Machine-learning estimates, not calculations

Task: estimate the estimated HSE result for the N–Li complex (N$_{i}$–Li$_{i}$) in monoclinic hafnia (No. 14).
Answer: complex binding energy (neutral pair from neutral constituents, positive means attraction) 3.49 eV